Machine-learning estimates, not calculations

hexagonal Tm (0001) on rhombohedral RbDyO2 (0001)
functional: ML-r²SCAN+rVV10
remark: this method failed a lab check: work of separation
interfacial work of separation: 0.37 J/m^2

cubic TaIr3 (100) on trigonal Er2O2Se (01-11)
functional: ML-r²SCAN+rVV10
remark: this method failed a lab check: work of separation
interfacial work of separation: 2.08 J/m^2

orthorhombic NbB (010) on fluorite-type PrH2 (111)
functional: ML-r²SCAN+rVV10
interfacial work of separation: 2.63 J/m^2

tetragonal Rb2HgO2 (001) on rhombohedral NaYS2 (0001)
functional: ML-r²SCAN+rVV10
interfacial work of separation: 0.74 J/m^2

Cmc21 Ge2ON2(110) on P21 AsS2(100)
functional: ML-r²SCAN+rVV10
interfacial work of separation: 0.96 J/m^2

hexagonal Zn (0001) on L21 Co2FeAl (110)
functional: ML-r²SCAN+rVV10
interfacial work of separation: 2.5 J/m^2

orthorhombic BiF3 (010) on tetragonal ZrO2 (001)
functional: ML-r²SCAN+rVV10
interfacial work of separation: 1.4 J/m^2

B2 TbMg (100) on orthorhombic Ru5Si3 (010)
functional: ML-r²SCAN+rVV10
interfacial work of separation: 3.87 J/m^2

bcc Na (111) on cubic Li2Te (111)
functional: ML-r²SCAN+rVV10
remark: this method failed a lab check: work of separation
interfacial work of separation: 0.34 J/m^2

tetragonal Zr5Te4 (110) on bcc V (100)
functional: ML-r²SCAN+rVV10
interfacial work of separation: 2.18 J/m^2

A15 Cr3Si (110) on trigonal Ag2F (01-11)
functional: ML-r²SCAN+rVV10
interfacial work of separation: 3.25 J/m^2

R-3m NaRhO2(10-14) on P4/nmm CaHBr(001)
functional: ML-r²SCAN+rVV10
interfacial work of separation: 0.35 J/m^2

δ-Ni2Si (100) on orthorhombic HfSi (001)
functional: ML-r²SCAN+rVV10
interfacial work of separation: 4.2 J/m^2

orthorhombic CoGe2 (201) on L21 Co2FeAl (110)
functional: ML-r²SCAN+rVV10
interfacial work of separation: 3.69 J/m^2

Fm-3m Co2FeGa(111) on Fm-3m Co2MnSi(111)
functional: ML-r²SCAN+rVV10
interfacial work of separation: 6.01 J/m^2

orthorhombic Ag2BaSnSe4 (001) on c-BN (110)
functional: ML-r²SCAN+rVV10
interfacial work of separation: 0.46 J/m^2

MAX-phase Ti2GaN (0001) on fcc Al (111)
functional: ML-r²SCAN+rVV10
interfacial work of separation: 4.01 J/m^2

fcc Ni (100) on mullite-type Bi2Al4O9 (001)
functional: ML-r²SCAN+rVV10
remark: this method failed a lab check: work of separation
interfacial work of separation: 1.15 J/m^2

hexagonal C (0001) on trigonal BaMg2As2 (0001)
functional: ML-r²SCAN+rVV10
remark: this method failed a lab check: work of separation
interfacial work of separation: 0.34 J/m^2

half-Heusler NdPdBi (110) on cubic BaF2 (110)
functional: ML-r²SCAN+rVV10
interfacial work of separation: 0.7 J/m^2

orthorhombic BaAg2 (011) on orthorhombic ZrTe5 (010)
functional: ML-r²SCAN+rVV10
interfacial work of separation: 1 J/m^2

tetragonal YSi2 (103) on tetragonal TiH2 (101)
functional: ML-r²SCAN+rVV10
interfacial work of separation: 1.63 J/m^2

tetragonal Hf2Si (101) on orthorhombic Nb2C (100)
functional: ML-r²SCAN+rVV10
interfacial work of separation: 4.21 J/m^2

bcc Nb (110) on hexagonal Zr (0001)
functional: ML-r²SCAN+rVV10
interfacial work of separation: 4.01 J/m^2

R-3m Bi(0001) on Fm-3m PbTe(111)
functional: ML-r²SCAN+rVV10
remark: this method failed a lab check: work of separation
interfacial work of separation: 0.43 J/m^2

C2/m CoGe(001) on I4/m Ba2CaWO6(110)
functional: ML-r²SCAN+rVV10
remark: this method failed a lab check: work of separation
interfacial work of separation: 1.7 J/m^2

L21 Co2FeAl (111) on C49 ZrSi2 (001)
functional: ML-r²SCAN+rVV10
interfacial work of separation: 4.11 J/m^2

triclinic Nb2Se9 (001) on tetragonal SrHCl (001)
functional: ML-r²SCAN+rVV10
interfacial work of separation: 0.19 J/m^2

Fd-3m LaMg2(100) on P6/mmm TiB2(10-12)
functional: ML-r²SCAN+rVV10
interfacial work of separation: 3.58 J/m^2

Fe (110)/B-terminated NbB2 (0001)
functional: ML-r²SCAN+rVV10
remark: this method has passed no lab check, and failed one on pairs that react
interfacial work of separation: 4.7 J/m^2

CrB-type TaB (010) on hexagonal Ti2AlC (0001)
functional: ML-r²SCAN+rVV10
interfacial work of separation: 5.44 J/m^2

Pb (111)/CaTiO3 (100)
functional: ML-r²SCAN+rVV10
remark: this method failed a lab check: a work of adhesion's change between two substrates
interfacial work of separation: 0.43 J/m^2